interface of Si0.375Ge0.59375Sn0.03125 with Sn0.0625Si0.9375 grown on GaAs(110) / ML-HSE06 with spin–orbit coupling (remark: this method failed a lab check) / conduction band discontinuity ΔEc (positive if higher in the second layer): -0.30 eV
NbSe2 contact to PtSe2 monolayer / ML-r²SCAN+rVV10 / unrelaxed W_sep: 0.31 J/m2
trigonal B5NaY3 (P-3m1), (0001) face / ML-r²SCAN / surface energy: 0.37 J/m2
crystalline Mo3WC4 gate on a-SiO2 / ML-r²SCAN (remark: a learned potential made the glass) / rigid work of separation: 0.50 J/m2
ZnTl2S4 (P21/c), interstitial Tl / ML-HSE (remark: further charges may be stable) / acceptor ionization energy (-/0): 1.58 eV
tetragonal Nb2PtRh (I4/mmm) / ML-r²SCAN / incompressibility: 247 GPa
cubic CaCoH6K (F-43m) / ML-HSE / estimated band gap Eg: 4.34 eV
orthorhombic Al2Pd5Si (Pbam) / ML-r²SCAN / plasma frequency: 4.26 eV